ML estimates.

Cs2Mg4SiNiRh3 (Pc) by ML-r²SCAN => plasma frequency 2.8 eV
Al3W2Ti4C3 (C2/c) by ML-r²SCAN => plasma frequency 3.0 eV
Ni4GaZn2Sc2MgTb (P4mm) by ML-r²SCAN => plasma frequency 4.2 eV
La3YZnPd2Ru2 (P4/mmm) by ML-r²SCAN => plasma frequency 3.6 eV
AlAu8Ag2 (C2/m) by ML-r²SCAN => plasma frequency 6.9 eV
PdIr2Rh9 (P4/mmm) by ML-r²SCAN => plasma frequency 7.2 eV
Ir4Th7YSr20 (I4/mmm) by ML-r²SCAN => plasma frequency 1.5 eV
Au2Pd2Ta (C2/m) by ML-r²SCAN => plasma frequency 3.8 eV
Ag6Mg5Ca (Immm) by ML-r²SCAN => plasma frequency 6.5 eV
Zr2NbIn (P4/mmm) by ML-r²SCAN => plasma frequency 4.2 eV
Ba2Ge2In3 (C2/m) by ML-r²SCAN => plasma frequency 3.1 eV
Mg4Sb (Cmmm) by ML-r²SCAN => plasma frequency 5.3 eV